| crystal | symmetry | system | theory | result |
|---|---|---|---|---|
| Na₄O₁₉Rh₆ | I23 | - | ML-HSE06 | estimated band gap 0.07 eV |
| Ba₄Ni₄Sb | I4/mmm | - | ML-r2SCAN | bulk modulus 33.2 GPa |
| AgPd₂Rh | R3̄m | - | ML-r2SCAN | energy of formation 0.05 eV/atom |
| La₃Pd₁₇Tm₄ | P4̄3m | neutral V_Pd, palladium-rich environment | ML-r2SCAN | defect formation energy 0.91 eV |